Estimated by a model fitted to DFT

Formula	Functional	Separation work [J/m^2]
GaF3(10-14) with a CuBSe2(110) overlayer	ML-r2SCAN+rVV10	0.66
Ti5Al2C3(0001) with a Sb(0001) overlayer	ML-r2SCAN+rVV10	2.14